Crystal  Symmetry  Method  High-frequency dielectric constant
monoclinic bismuth titanate  Cc  ML-HSE  5.85